Estimated by a model fitted to DFT

When trigonal silica(10-10) grown on orthorhombic platinum tetrafluoride (010) is calculated with ML-predicted r²SCAN+rVV10, the work of separation is 2.51 J/m².
We ran ML-predicted r²SCAN+rVV10 on orthorhombic ditungsten carbide (101) grown on fluorite-type praseodymium dihydride (111) and found that its work of separation is 2.9 J/m².
When Fm-3m YSe(100) on Fm-3m NdSe(100) is calculated with ML-predicted r²SCAN+rVV10, the work of separation is 1.35 J/m².
When Fd-3m C(110) on P2/c ScTaO4(110) is calculated with ML-predicted r²SCAN+rVV10, the work of separation is 1.08 J/m².
When delafossite PtCoO2(01-12) grown on tetragonal dititanium nitride (210) is calculated with ML-predicted r²SCAN+rVV10, the work of separation is 3.99 J/m².
We ran ML-predicted r²SCAN+rVV10 on C2/m Hf2Te(001) on P42/mnm RuO2(100) and found that its work of separation is 2.07 J/m².
We ran ML-predicted r²SCAN+rVV10 on orthorhombic IrGe(011) grown on wurtzite-derived Zn2PN3(100) (remark: this method failed a lab check: work of separation) and found that its work of separation is 1.64 J/m².
We ran ML-predicted r²SCAN+rVV10 on monazite-type lanthanum vanadate (010) grown on cubic Ca3SnO(110) and found that its work of separation is 1.08 J/m².
When face-centered cubic nickel(100) grown on L10 platinum manganese (101) is calculated with ML-predicted r²SCAN+rVV10, the work of separation is 4.11 J/m².
We ran ML-predicted r²SCAN+rVV10 on cementite-type Cr3C(010) grown on rhombohedral zinc metatitanate (0001) (remark: this method failed a lab check: work of separation) and found that its work of separation is 2.98 J/m².
When cubic yttrium dodecaboride (110) grown on silicon carbide (110) [F-43m] is calculated with ML-predicted r²SCAN+rVV10 (remark: this method failed a lab check: work of separation), the work of separation is 4.48 J/m².
When ZrSi2-type hafnium digermanide (021) grown on hexagonal manganese bismuth (10-10) is calculated with ML-predicted r²SCAN+rVV10, the work of separation is 1.23 J/m².
We ran ML-predicted r²SCAN+rVV10 on P-6m2 MoC(11-20) on R-3m RbHoS2(10-14) (remark: this method failed a lab check: work of separation) and found that its work of separation is 1.19 J/m².
When hexagonal hafnium diboride (11-20) grown on α-Al(100) is calculated with ML-predicted r²SCAN+rVV10, the work of separation is 3.31 J/m².
When orthorhombic Bi2TeO6(010) grown on rock-salt potassium fluoride (100) is calculated with ML-predicted r²SCAN+rVV10, the work of separation is 0.75 J/m².
When tetragonal MnGa(001) grown on orthorhombic ZrGeTe4(010) is calculated with ML-predicted r²SCAN+rVV10 (remark: this method failed a lab check: work of separation), the work of separation is 1.47 J/m².
We ran ML-predicted r²SCAN+rVV10 on cubic rubidium hexachloroplumbate (110) grown on rhombohedral LaSb5O12(10-14) and found that its work of separation is 0.37 J/m².
We ran ML-predicted r²SCAN+rVV10 on potassium(110) bonded to gallium nitride (11−20) (wurtzite type) (remark: this method failed its lab check) and found that its work of separation is 0.81 J/m².
We ran ML-predicted r²SCAN+rVV10 on rhombohedral zirconium dichloride (0001) grown on rhombohedral Ba3Nb2O8(0001) and found that its work of separation is 0.19 J/m².
When tetragonal V8N(100) grown on cuprite cuprous oxide (110) is calculated with ML-predicted r²SCAN+rVV10 (remark: this method failed a lab check: work of separation), the work of separation is 4.11 J/m².
When monoclinic Ni3Sn4(100) grown on rock-salt PaAs(100) is calculated with ML-predicted r²SCAN+rVV10, the work of separation is 2.47 J/m².
When hexagonal titanium(10-10) grown on cubic germanium telluride (100) is calculated with ML-predicted r²SCAN+rVV10 (remark: this method failed a lab check: work of separation), the work of separation is 3.18 J/m².
We ran ML-predicted r²SCAN+rVV10 on monoclinic zirconium tritelluride (001) grown on titanium disilicide (010) [Fddd] and found that its work of separation is 0.84 J/m².
We ran ML-predicted r²SCAN+rVV10 on Pm-3m HoTl(110) on Pnma Nb2C(201) and found that its work of separation is 3.12 J/m².
We ran ML-predicted r²SCAN+rVV10 on P-3m1 NiTe2(0001) on I4/mmm VNi3(101) and found that its work of separation is 2.76 J/m².
When tetragonal Sm2O2Te(103) grown on half-Heusler lithium zinc phosphide (110) is calculated with ML-predicted r²SCAN+rVV10, the work of separation is 0.79 J/m².
We ran ML-predicted r²SCAN+rVV10 on rhenium(0001) bonded to divanadium carbide (110) (ζ-Fe2N type) (remark: this method has passed no lab check, and failed one on pairs that react) and found that its work of separation is 4.97 J/m².
We ran ML-predicted r²SCAN+rVV10 on P213 RhSi(110) on Fm-3m Co2MnSi(110) and found that its work of separation is 3.51 J/m².
When P42/mnm NiF2(101) on P42/mnm TiO2(101) is calculated with ML-predicted r²SCAN+rVV10, the work of separation is 2.39 J/m².
We ran ML-predicted r²SCAN+rVV10 on Fd-3m MgCu2(111) on I4/mmm VNi3(101) and found that its work of separation is 3.96 J/m².
When copper(001) bonded to Ta-ended ditantalum boride (001) (CuAl2 type) is calculated with ML-predicted r²SCAN+rVV10 (remark: this method has passed no lab check, and failed one on pairs that react), the work of separation is 4.26 J/m².
We ran ML-predicted r²SCAN+rVV10 on lanthanum(001) bonded to tantalum pentoxide (100) (B-type pentoxide type) (remark: this method failed a lab check: a work of adhesion's change between two substrates) and found that its work of separation is 1.89 J/m².